Surrogate-model predictions

surrogate r²SCAN+rVV10 run on Na(110) [Im-3m]/Ba2Nb5O9(001) [P4/mmm] interface finished: work of separation = 1 J m⁻²
surrogate r²SCAN+rVV10 run on WN(10-10) [P-6m2]/HfB2(11-20) [P6/mmm] interface finished: work of separation = 2.4 J m⁻²